Estimates for ideal, clean interfaces

ML-r²SCAN+rVV10 predicts that YCu₅(0001) with an Ag(100) overlayer has a work of separation of 2.5 J/m².

ML-r²SCAN+rVV10 predicts that NiSi₃P₄(102) with a LaInO₃(001) overlayer has a work of separation of 1.5 J/m².

ML-r²SCAN+rVV10 gives TbMg(100) with a NbSb₂(20-1) overlayer a work of separation of 2.6 J/m².

ML-r²SCAN+rVV10 gives In(001) with a CaTi₂O₄(010) overlayer a work of separation of 1.3 J/m².